Estimated by a model fitted to DFT

Formula & Symmetry & Case & Functional & Remark & Result \\
\hline
4H-SiC & - & complex of Be in place of one Si atom and Se replacing a C atom & ML-predicted HSE06 & - & binding energy (positive if they attract) (Fermi level at mid-gap) 3.33 eV \\
wurtzite GaN & P63mc & complex of substitutional tin on the gallium sublattice and a potassium atom at an interstitial site & ML-HSE06 & - & energy lowering upon pairing, Sn_Ga(+1) + K_i(+1) → Sn_Ga–K_i(+2) -0.45 eV \\
monoclinic HfO2 & - & first-neighbour pair formed by Ni at an interstitial site and one Ba atom in place of a host Hf atom & ML-predicted HSE06 & - & binding energy of the pair in charge state 0 1.47 eV \\
wurtzite BeO & - & Ge_Be-La_Be pair & surrogate HSE06 & - & stabilization energy of the pair in Ge_Be(-2) + La_Be(-1) → Ge_Be–La_Be(-3) 1.09 eV \\
zinc-blende GaAs & - & Cu_Ga-Hf_Ga complex & ML-HSE06 & - & charge-conserving binding energy for Cu_Ga(-1) + Hf_Ga(+1) → Cu_Ga–Hf_Ga(0) 0.38 eV \\
α-quartz SiO2 & P3221 & extra Li atom between lattice sites and interstitial Li on neighbouring sites & ML-predicted HSE06 & - & fixed-charge binding energy for Li_i(-1) + Li_i(+1) → Li_i–Li_i(0) 2.42 eV \\
zinc-blende InP & F-43m & nearest-neighbor pair of a gallium atom occupying a phosphorus site and gallium on the phosphorus site & ML-HSE06 & - & pair binding energy at total charge -1 0.67 eV \\
anatase TiO2 & - & B_Ti-V_O complex & ML-estimated HSE06 & shallow levels aren't counted & (+2/+1) level measured from the valence band maximum 0.83 eV \\
rock-salt MgO & - & complex of In at a Mg site and a Te atom occupying an O site & ML-predicted HSE06 & - & neutral binding energy 0.35 eV \\
alpha-quartz GeO2 & P3121 & nearest-neighbour pair of N at a site normally held by O and an extra F atom between lattice sites & ML-HSE06 & - & binding energy (positive if they attract) (N_O(+1) + F_i(0) → N_O–F_i(+1)) 2.78 eV \\
bixbyite In2O3 & - & Ga on In's site next to a vacancy of In & ML-HSE06 & - & fixed-charge binding energy (q = -3) 0.13 eV \\
In0.5Ga0.5As, with In and Ga in alternate (001) planes (the real alloy is mostly random) & - & Fe interstitial with charge 0 & estimated r2SCAN & - & migration barrier 0.33 eV \\
β-Si3N4 & - & K interstitial beside substitutional Se on the N sublattice & ML-estimated HSE06 & - & fixed-charge binding energy for Se_N(-1) + K_i(-1) → Se_N–K_i(-2) 0.25 eV \\
wurtzite AlN & - & single Fe interstitial and the N_i defect on neighbouring sites & ML-HSE06 & - & binding energy (attraction positive) for Fe_i(0) + N_i(-1) + e⁻ → Fe_i–N_i(-2) 1.8 eV \\
α-Al2O3 & - & C on Al's site next to Cd on Al's site & ML-predicted HSE06 & shallow levels aren't counted & distance of the -4/-6 level below the conduction band 0.95 eV \\
tetragonal SrTiO3 & - & Re on Ti's site next to interstitial N & estimated HSE06 & - & binding energy (positive if they attract) (between neutral defects) 1.05 eV \\